Machine-learning estimates, not calculations

According to surrogate r2SCAN+rVV10, Fm-3m HfB12(110) on Pm-3m AuZn(110) has a work of separation (WoS) of 2.89 J/m².
At the surrogate r2SCAN+rVV10 level, P63/mmc Ru(10-11) on Pm-3m LuPd(110) shows a work of separation (WoS) of 4.08 J/m².
At the surrogate r2SCAN+rVV10 level, L10 MnPt (001) grown on tetragonal Ba$_{2}$SnO$_{4}$ (001) (remark: this method failed a lab check: work of separation) shows a work of separation (WoS) of 1.11 J/m².
According to surrogate r2SCAN+rVV10, C49 ZrSi$_{2}$ (001) grown on bcc Na (110) has a work of separation (WoS) of 1.03 J/m².
According to surrogate r2SCAN+rVV10, cubic HoTe (100) grown on rock-salt LaBi (100) has a work of separation (WoS) of 0.75 J/m².
At the surrogate r2SCAN+rVV10 level, Ca-terminated orthorhombic perovskite-type CaTiO$_{3}$ (010) covered by CuZn (110) (remark: this method failed a lab check: a work of adhesion's change between two substrates) shows an interfacial cleavage energy of 0.86 J/m².
At the surrogate r2SCAN+rVV10 level, monoclinic ZrO$_{2}$ (110) grown on tetragonal Na$_{2}$HgO$_{2}$ (001) shows a work of separation (WoS) of 1.01 J/m².
At the surrogate r2SCAN+rVV10 level, TaN (10-10) (P-6m2) grown on cubic GaSb (110) (remark: this method failed a lab check: work of separation) shows a work of separation (WoS) of 0.68 J/m².
According to surrogate r2SCAN+rVV10, monoclinic TaSe$_{3}$ (10-2) grown on cubic YZn (110) has a work of separation (WoS) of 1.93 J/m².
According to surrogate r2SCAN+rVV10, Cmcm ZrSi2(001) on P-43m Cu3NbS4(100) (remark: this method failed a lab check: work of separation) has a work of separation (WoS) of 1.27 J/m².
At the surrogate r2SCAN+rVV10 level, Mg(0001) on YF3(111) (β-YF3 structure) (remark: this method failed a lab check: a work of adhesion's change between two substrates) shows an interfacial cleavage energy of 0.55 J/m².
At the surrogate r2SCAN+rVV10 level, cubic SrO (100) grown on monoclinic As$_{2}$Te$_{3}$ (201) shows a work of separation (WoS) of 0.36 J/m².
At the surrogate r2SCAN+rVV10 level, rock-salt PaAs (100) grown on hexagonal WSe$_{2}$ (0001) (remark: this method failed a lab check: work of separation) shows a work of separation (WoS) of 0.53 J/m².
At the surrogate r2SCAN+rVV10 level, WC-type MoP (10-11) grown on hexagonal NbN (10-10) shows a work of separation (WoS) of 2.63 J/m².
According to surrogate r2SCAN+rVV10, tetragonal Ba$_{2}$ZnN$_{2}$ (110) grown on monoclinic ScNbO$_{4}$ (110) has a work of separation (WoS) of 1.48 J/m².
According to surrogate r2SCAN+rVV10, trigonal Ti$_{6}$O (10-10) grown on cubic LaH$_{2}$ (111) has a work of separation (WoS) of 2.21 J/m².
At the surrogate r2SCAN+rVV10 level, fcc Co (111) grown on trigonal SrMg$_{2}$Bi$_{2}$ (10-11) (remark: this method failed a lab check: work of separation) shows a work of separation (WoS) of 1.49 J/m².
At the surrogate r2SCAN+rVV10 level, Pnma IrGe(011) on Cmcm ZrSi2(001) shows a work of separation (WoS) of 2.68 J/m².
At the surrogate r2SCAN+rVV10 level, trigonal NiTe$_{2}$ (0001) grown on pyrite-type CuS$_{2}$ (110) shows a work of separation (WoS) of 0.42 J/m².
According to surrogate r2SCAN+rVV10, cubic RhSi (100) grown on tetragonal V$_{5}$Si$_{3}$ (100) has a work of separation (WoS) of 4.48 J/m².
According to surrogate r2SCAN+rVV10, Fd-3m ZrW2(110) on I-42d CuInS2(110) (remark: this method failed a lab check: work of separation) has a work of separation (WoS) of 3.28 J/m².
At the surrogate r2SCAN+rVV10 level, tetragonal W$_{5}$Si$_{3}$ (110) grown on hexagonal WN (0001) shows a work of separation (WoS) of 6.04 J/m².
At the surrogate r2SCAN+rVV10 level, P6/mmm YGa2(10-11) on Pm-3m Mg3NF3(100) (remark: this method failed a lab check: work of separation) shows a work of separation (WoS) of 0.76 J/m².
At the surrogate r2SCAN+rVV10 level, P4/mmm NbRu(111) on P-3m1 CaMg2As2(10-11) (remark: this method failed a lab check: work of separation) shows a work of separation (WoS) of 2.23 J/m².
According to surrogate r2SCAN+rVV10, rhombohedral HgIn (11-20) grown on rhombohedral CaMgC$_{2}$O$_{6}$ (10-14) (remark: this method failed a lab check: work of separation) has a work of separation (WoS) of 0.36 J/m².
According to surrogate r2SCAN+rVV10, P63/mmc Pm(0001) on Pm-3m MgAu(110) has a work of separation (WoS) of 2.17 J/m².
According to surrogate r2SCAN+rVV10, bcc Mo (111) grown on cubic GaAs (110) (remark: this method failed a lab check: work of separation) has a work of separation (WoS) of 2.85 J/m².
At the surrogate r2SCAN+rVV10 level, Fm-3m Co(100) on P-421m BaS3(001) (remark: this method failed a lab check: work of separation) shows a work of separation (WoS) of 2.8 J/m².
According to surrogate r2SCAN+rVV10, orthorhombic SrSnO$_{3}$ (001) grown on half-Heusler NbFeSb (110) has a work of separation (WoS) of 2.53 J/m².
At the surrogate r2SCAN+rVV10 level, R-3 Pd20Te7(01-12) on Pm-3m ScF3(110) (remark: this method failed a lab check: work of separation) shows a work of separation (WoS) of 0.34 J/m².
At the surrogate r2SCAN+rVV10 level, P63/mmc Re(0001) on P63/mmc Hf(10-11) shows a work of separation (WoS) of 4.99 J/m².
At the surrogate r2SCAN+rVV10 level, tetragonal MoSi$_{2}$ (001) grown on zircon-type ZrSiO$_{4}$ (110) (remark: this method failed a lab check: work of separation) shows a work of separation (WoS) of 1.1 J/m².